Estimates from a network trained on simulations for real and hypothetical materials.

We ran ML-HSE06 on Se vacancy in SrCdSnSe4 [Ama2] (remark: further charges may be stable) and found that its trap level Et − Ev (+/0) is 0.75 eV.
When H replacing O (H_O) in monoclinic Lu2O2(O2) [#12] is calculated with ML-r²SCAN with HSE06 band edges (remark: further charges may be stable), the trap level Et − Ev (+/0) is 2.01 eV.
When F on S's site in BPS4 [I222] is calculated with ML-r²SCAN+rVV10 with HSE06 band edges (remark: further charges may be stable), the trap level Et − Ev (+/0) is 0.98 eV.
We ran ML-HSE06 on antisite Tl on the Sb sublattice (Tl_Sb) in cubic K2TlSbTe3 [#198] (remark: further charges may be stable) and found that its trap level Et − Ev (+/0) is 0.32 eV.